Wherever a method is named below, the value is a machine-learned estimate of what it would give, not a calculation or measurement. Some random noise has been added.

Density functional theory with estimated r2SCAN puts the dopant segregation energy (best interface site relative to the semiconductor interior, negative if the interface is preferred) for nickel at an interstitial site at the interface of PtGe$_{2}$ on Si(001) (remark: an idealized interface) at -1.5 eV.
Result for interstitial fluorine at the interface of amorphous SiN$_{0.52}$O$_{1.22}$ on Si(001) (remark: an idealized interface; a learned potential made the glass), estimated r2SCAN level, bulk-to-interface segregation energy: -2.2 eV.
In the estimated r2SCAN description of arsenic occupying one Si site at the Si(110) face beneath a layer of Hf$_{2}$Ga$_{3}$ (relaxed from COD 1522706) (remark: an idealized interface), the solute segregation energy (energy with the dopant at its preferred interface site less that with it in the semiconductor) is -1.38 eV.
Result for one boron atom in an interstitial position at the plane of contact between Cr$_{3}$Si and Si(110) (remark: an idealized interface), estimated r2SCAN level, interface segregation energy (lowest-energy interface site minus semiconductor bulk site): -3.8 eV.
With exchange and correlation described by estimated r2SCAN, the interfacial dopant segregation energy for the N_i defect where Y$_{3}$Si$_{5}$ meets Ge(001) (remark: an idealized interface) is -3.0 eV.
As for interstitial manganese where NbSi$_{2}$ meets Ge(110) (remark: an idealized interface), the interfacial dopant segregation energy with estimated r2SCAN comes out at -3.2 eV.
The estimated r2SCAN segregation energy (minimum dopant energy over interface sites minus its energy within the semiconductor) for the palladium interstitial at the interface between EuSi$_{2}$ and SiGe(001) (remark: an idealized interface) is -2.12 eV.
